Q: What does ML-r2SCAN meta-GGA give for orthorhombic Cu2Pd6Ni (space group Fmmm)?
A: The resistivity times mean free path along best axis is 8.8 ×10⁻¹⁶ Ω m².

Task: estimate the ML-r2SCAN meta-GGA result for hexagonal In3RhAu2Sc3 (space group P-62m).
Answer: resistivity times mean free path along best axis 11.1 ×10⁻¹⁶ Ω m²

Task: estimate the ML-r2SCAN meta-GGA result for tetragonal AgPt2Rh9 (space group P4/mmm).
Answer: resistivity times mean free path along best axis 5.42 ×10⁻¹⁶ Ω m²

Q: What does ML-r2SCAN meta-GGA give for orthorhombic InFe5 (space group Cmmm)?
A: The resistivity times mean free path along best axis is 9.3 ×10⁻¹⁶ Ω m².

Q: What does ML-r2SCAN meta-GGA give for orthorhombic SnCu4Sb (space group Cmcm)?
A: The resistivity times mean free path along best axis is 10.2 ×10⁻¹⁶ Ω m².

Q: What does ML-r2SCAN meta-GGA give for tetragonal In2Ag5Mg (space group I4/mmm)?
A: The resistivity times mean free path along best axis is 10.2 ×10⁻¹⁶ Ω m².

Task: estimate the ML-r2SCAN meta-GGA result for orthorhombic CoFe2CrP2 (space group Pmc21).
Answer: resistivity times mean free path along best axis 39.9 ×10⁻¹⁶ Ω m²

Q: What does ML-r2SCAN meta-GGA give for tetragonal Al18La3Sr3Na2K2 (space group P4/mbm)?
A: The resistivity times mean free path along best axis is 28.2 ×10⁻¹⁶ Ω m².

Task: estimate the ML-r2SCAN meta-GGA result for orthorhombic Ta2CaP4 (space group Immm).
Answer: resistivity times mean free path along best axis 27.8 ×10⁻¹⁶ Ω m²

Task: estimate the ML-r2SCAN meta-GGA result for orthorhombic ZnIrCa2 (space group Amm2).
Answer: resistivity times mean free path along best axis 15.0 ×10⁻¹⁶ Ω m²

Q: What does ML-r2SCAN meta-GGA give for orthorhombic Cu3YCa (space group Cmcm)?
A: The resistivity times mean free path along best axis is 11.3 ×10⁻¹⁶ Ω m².

Task: estimate the ML-r2SCAN meta-GGA result for TiZr2Rh (space group Cmcm).
Answer: resistivity times mean free path along best axis 13.7 ×10⁻¹⁶ Ω m²

Task: estimate the ML-r2SCAN meta-GGA result for tetragonal Pt5PdCo4 (space group P4/mmm).
Answer: resistivity times mean free path along best axis 6.12 ×10⁻¹⁶ Ω m²

Q: What does ML-r2SCAN meta-GGA give for orthorhombic Ru5Nb2Fe (space group Fmm2)?
A: The resistivity times mean free path along best axis is 10.7 ×10⁻¹⁶ Ω m².

Q: What does ML-r2SCAN meta-GGA give for rhombohedral Sc5C4 (space group R-3m)?
A: The resistivity times mean free path along best axis is 19.2 ×10⁻¹⁶ Ω m².

Q: What does ML-r2SCAN meta-GGA give for monoclinic In3Zr2Cu2 (space group C2/m)?
A: The resistivity times mean free path along best axis is 19.3 ×10⁻¹⁶ Ω m².

Q: What does ML-r2SCAN meta-GGA give for hexagonal TiZr8Mg3Y9 (space group P63/m)?
A: The resistivity times mean free path along best axis is 25.4 ×10⁻¹⁶ Ω m².

Q: What does ML-r2SCAN meta-GGA give for Ba2Ni12P7 (space group P-6)?
A: The resistivity times mean free path along best axis is 10.5 ×10⁻¹⁶ Ω m².

Task: estimate the ML-r2SCAN meta-GGA result for Ba6PdAu2 (space group Pnnm).
Answer: resistivity times mean free path along best axis 46.6 ×10⁻¹⁶ Ω m²

Q: What does ML-r2SCAN meta-GGA give for orthorhombic Pt10Ag2Sr (space group Fmmm)?
A: The resistivity times mean free path along best axis is 11.0 ×10⁻¹⁶ Ω m².

Q: What does ML-r²SCAN+rVV10 give for Sr3InAgBi3Sb (space group P-1)?
A: The resistivity times mean free path along best axis is 56.3 ×10⁻¹⁶ Ω m².

Task: estimate the ML-r2SCAN meta-GGA result for hexagonal In3Ti14Mg13Ca7 (space group P6/mmm).
Answer: resistivity times mean free path along best axis 29.4 ×10⁻¹⁶ Ω m²

Task: estimate the ML-r2SCAN meta-GGA result for rhombohedral Au4PtBa8 (space group R-3m).
Answer: resistivity times mean free path along best axis 41.8 ×10⁻¹⁶ Ω m²

Task: estimate the ML-r2SCAN meta-GGA result for orthorhombic La2FeGe4Si2 (space group Cmmm).
Answer: resistivity times mean free path along best axis 19.9 ×10⁻¹⁶ Ω m²

Q: What does ML-r²SCAN+rVV10 give for hexagonal BiPtBa (space group P63/mmc)?
A: The resistivity times mean free path along best axis is 12.7 ×10⁻¹⁶ Ω m².

Task: estimate the ML-r2SCAN meta-GGA result for Ba3Ag4Cu4 (space group Immm).
Answer: resistivity times mean free path along best axis 19.2 ×10⁻¹⁶ Ω m²

Task: estimate the ML-r2SCAN meta-GGA result for tetragonal Fe3ZrNi2 (space group P4/mmm).
Answer: resistivity times mean free path along best axis 10.1 ×10⁻¹⁶ Ω m²

Task: estimate the ML-r2SCAN meta-GGA result for hexagonal Ti3Au2 (space group P63/mmc).
Answer: resistivity times mean free path along best axis 19.0 ×10⁻¹⁶ Ω m²

Q: What does ML-r2SCAN meta-GGA give for hexagonal Au17Ag3Ca2Sr4 (space group P6/mmm)?
A: The resistivity times mean free path along best axis is 15.7 ×10⁻¹⁶ Ω m².

Q: What does ML-r2SCAN meta-GGA give for Ir3Ga (space group I4/mmm)?
A: The resistivity times mean free path along best axis is 15.7 ×10⁻¹⁶ Ω m².

Q: What does ML-r2SCAN meta-GGA give for orthorhombic Ti6Ta5Sb (space group Immm)?
A: The resistivity times mean free path along best axis is 14.1 ×10⁻¹⁶ Ω m².

Task: estimate the ML-r2SCAN meta-GGA result for ScPtAl (space group P63/mmc).
Answer: resistivity times mean free path along best axis 10.0 ×10⁻¹⁶ Ω m²